Compound & Symmetry & Method & Result \\
\hline
WCo3 & Pmmn & ML-r2SCAN & formation energy with SOC 0.1 eV per atom \\
O11Ru2Ti3 & P-1 & ML-r²SCAN shifted to the HSE06 gap & birefringence at 589 nm 0.8 \\